Machine-learning estimates for possibly hypothetical materials

We ran ML-r2SCAN+rVV10 on La2CaInN (Amm2, no. 38) and found that its imaginary part of the interband dielectric function at 1 eV is 18.8.

When CrW3 (Pm-3m, no. 221) is calculated with ML-r²SCAN, the imaginary part of the interband dielectric function at 1 eV is 47.3.

We ran ML-r²SCAN on Sc2ReSi2 (C2/m, no. 12) and found that its imaginary part of the interband dielectric function at 1 eV is 26.0.

We ran ML-r²SCAN on Ru4TiGe3 (P-4m2) and found that its imaginary part of the interband dielectric function at 1 eV is 15.5.

We ran ML-r²SCAN on LaSmAl4Ni2Pd2 (Fddd) and found that its imaginary part of the interband dielectric function at 1 eV is 28.5.

We ran ML-r²SCAN on Au7Zn2Al2 (Imm2, no. 44) and found that its imaginary part of the interband dielectric function at 1 eV is 46.3.

When LaRh2PdGa4 (R-3m) is calculated with ML-r²SCAN, the imaginary part of the interband dielectric function at 1 eV is 31.8.

We ran ML-r²SCAN on Ti6BSe2 (P-62m) and found that its imaginary part of the interband dielectric function at 1 eV is 39.2.